amorphous B34Si32Se34
functional: ML-r2SCAN+rVV10
remark: a learned potential made the glass
Young modulus: 62 GPa

amorphous Sb–Te–Se (34 at.% Sb, 24 at.% Te and 42 at.% Se)
functional: ML-r2SCAN+rVV10
remark: a learned potential made the glass
formation energy relative to the pure elements: -0.1 eV per atom